Compound, Symmetry, Functional, Density of states at the Fermi energy [per eV per atom]
Ag₆Au₃Ba₂, "P-62m, no. 189", ML-r²SCAN, 0.282
Cd₅Pt₃Sr₂, "Cmc2₁, no. 36", ML-r²SCAN+rVV10, 0.405